ML-r2SCAN predicts that NaLiTcO6 [I41/a] (at 300 K) has a median group velocity of heat-carrying phonons of 2.0 km/s.